Estimates from a network trained on simulations (not first-principles results):

ML-r2SCAN+rVV10 gives melt-quenched amorphous Si0.55Al0.37B0.08O1.775 (remark: a learned potential made the glass) a Young's modulus of 76 GPa.
ML-DFT-HSE06 predicts that CuLuSe3Sr (Cmcm) has an electronic permittivity of 6.4.
ML-r2SCAN with HSE06's shift gives melt-quenched amorphous La0.53Ta0.47O1.97 (remark: a learned potential made the glass; this method failed a lab check) a predicted Tauc gap of 5.1 eV.
ML-DFT-r2SCAN predicts that the (100) surface of Y4RuAu (C2/c) has a surface energy of 1.0 J/m2.
ML-r2SCAN with HSE06 band edges predicts that sodium incorporated on the barium sublattice (Na_{Ba}) in benitoite-type BaO9Si3Sn (remark: further charges may be stable) has a transition level above valence band (0/-1) of 1.4 eV.
ML-r2SCAN with HSE06 band edges gives NiBi2 on ZnO(0001) (remark: this method failed a lab check) an electron barrier of -0.5 eV.
ML-r2SCANh predicts that Nb2O9Sr4 (P63/m) has a static permittivity of 15.
ML-r2SCAN+rVV10 gives the PtTe2–ML h-BN interface a unrelaxed work of separation of 0.3 J/m².